Properties predicted by machine learning (not first-principles results).

ML-r2SCAN+rVV10 with HSE06 band edges predicts that Pd(111) on top of GeO2(100) (rutile structure) has an n-type Schottky barrier of 0.00 eV.
ML-r2SCAN+rVV10 with HSE06 band edges predicts that Au(001) on top of K-terminated KMgF3(001) (cubic perovskite type) has an n-type Schottky barrier of 5.96 eV.